# Approximate values from a learned model for possibly hypothetical materials

We ran ML-r²SCAN on YLa12 (Fm-3m) (remark: without LO-TO splitting) and found that its highest zone-center phonon is 126 cm⁻¹.
We ran ML-r²SCAN on Ba3MgHf2O9 (P-3m1) (remark: without LO-TO splitting) and found that its highest zone-center phonon is 713 cm⁻¹.
When SrMnSiO5 (I-4m2) is calculated with ML-r2SCAN+U (remark: without LO-TO splitting), the highest zone-center phonon is 959 cm⁻¹.
We ran ML-r2SCAN+U on BaMnFeF7 (C2/c) (remark: without LO-TO splitting) and found that its highest zone-center phonon is 557 cm⁻¹.
When K2BrCl (P6_3) is calculated with ML-r²SCAN (remark: without LO-TO splitting), the highest zone-center phonon is 173 cm⁻¹.
We ran ML-r2SCAN+U on BaVSi2O7 (I4/m) (remark: without LO-TO splitting) and found that its highest zone-center phonon is 1129 cm⁻¹.
We ran ML-r2SCAN+U on KDy(SO4)2 (P-3) (remark: without LO-TO splitting) and found that its highest zone-center phonon is 1247 cm⁻¹.
We ran ML-r2SCAN+rVV10 on BiOBr (P4/nmm) (remark: without LO-TO splitting) and found that its highest zone-center phonon is 483 cm⁻¹.